Surrogate-model predictions for known or invented materials (not calculations)

[ML-PBEsol+SOC] tetragonal Ge2 Hf9 Sc8 Y4 Zr4 [I4/mmm, No. 139]: phonon-limited resistivity at 300 K = 152 μΩ cm